compound  symmetry  functional  remark  predicted band gap [eV]
Bi3AsWO10  P21/m  ML-DD-r²SCANH with spin-orbit coupling  -  3.44
trigonal FeInIrAs₆  No. 163  ML-HSE  -  0.00
orthorhombic La₄PdSn₃  No. 25  ML-HSE  -  0.00
monoclinic Hf₃Y₂InGaAl  No. 11  ML-HSE  -  0.00
monoclinic ordered K₂CeMgTe₀.₅S₃.₅  No. 15  ML-DD-r²SCANH with spin-orbit coupling  -  2.07
monoclinic FeBiS₃  No. 12  ML-HSE  -  1.47
monoclinic SrGa₂Sn₂  No. 8  ML-HSE  -  0.00
cubic AcZn₃Ti₄Pt₁₂  No. 204  ML-HSE  -  0.00
tetragonal Al₂SiS  No. 122  ML-GW (G0W0@r²SCAN)  -  2.13
Zr6Re3Mo2WN12  Pmn21  ML-HSE  -  0.00
orthorhombic BiTbSe  No. 61  ML-HSE  4f levels left out  0.04
orthorhombic Ba₅Sn₂O₉  No. 36  ML-HSE  -  4.19
monoclinic Fe₁₁Cu₃NiRh₁₆  No. 15  ML-HSE  -  0.00
orthorhombic PbAlF₅  No. 19  ML-DD-r²SCANH with spin-orbit coupling  -  8.78
triclinic Gd₁₁RuF₃₆  No. 1  ML-HSE  -  3.62
Ga2Te3  Cc  ML-G0W0 with spin-orbit coupling  -  1.38